Estimated by a model fitted to DFT

With ML-r2SCAN+rVV10, we obtain for Fm-3m HfN(100) on P-3m1 Sc2C(01-11) an ideal work of separation of 3.46 J m⁻². With ML-r2SCAN+rVV10, we obtain for cubic RbBr(100) covered by rhombohedral SrZrN2(10-14) an ideal work of separation of 0.38 J m⁻². With ML-r2SCAN+rVV10, we obtain for cubic MgAg(100) covered by bcc Mo(100) an ideal work of separation of 3.6 J m⁻². With ML-r2SCAN+rVV10, we obtain for orthorhombic ZrGeTe4(010) covered by monoclinic Pt5Se4(001) (remark: this method failed a lab check: work of separation) an ideal work of separation of 0.41 J m⁻². With ML-r2SCAN+rVV10, we obtain for rock-salt InTe(100) covered by δ-NbN(100) an ideal work of separation of 1.34 J m⁻². With ML-r2SCAN+rVV10, we obtain for rhombohedral RbHoO2(0001) covered by 1T-PtTe2(0001) (remark: this method failed a lab check: work of separation) an ideal work of separation of 0.3 J m⁻². Calculations on trigonal CaMg2Sb2(0001) covered by L12 ScRh3(111) with ML-r2SCAN+rVV10 (remark: this method failed a lab check: work of separation) yield an ideal work of separation of 1.88 J m⁻². Calculations on orthorhombic ScGe(001) covered by B2 TbMg(110) with ML-r2SCAN+rVV10 yield an ideal work of separation of 1.89 J m⁻². With ML-r2SCAN+rVV10, we obtain for cubic SrHg(111) covered by orthorhombic LaRh(010) an ideal work of separation of 1.3 J m⁻². With ML-r2SCAN+rVV10, we obtain for tetragonal Ba4Sb2O(001) covered by trigonal BaSb2O6(10-12) an ideal work of separation of 1.64 J m⁻². With ML-r2SCAN+rVV10, we obtain for orthorhombic Ag2SO4(111) covered by cubic CoAl(100) (remark: this method failed a lab check: work of separation) an ideal work of separation of 2 J m⁻². Calculations on rutile IrO2(110) covered by AuCu3-type TmIn3(110) with ML-r2SCAN+rVV10 yield an ideal work of separation of 3.62 J m⁻². Calculations on hexagonal YCu5(0001) covered by tetragonal Ta2Se(001) with ML-r2SCAN+rVV10 yield an ideal work of separation of 1.29 J m⁻². With ML-r2SCAN+rVV10, we obtain for monoclinic Ta6S(001) covered by hexagonal V2AlC(0001) an ideal work of separation of 4.43 J m⁻². Calculations on tetragonal Cu2HgSiTe4(001) covered by CsCl-type NdHg(100) with ML-r2SCAN+rVV10 (remark: this method failed a lab check: work of separation) yield an ideal work of separation of 2.37 J m⁻². Calculations on PbFCl-type NdOCl(001) covered by orthorhombic Cr3C2(001) with ML-r2SCAN+rVV10 (remark: this method failed a lab check: work of separation) yield an ideal work of separation of 0.85 J m⁻².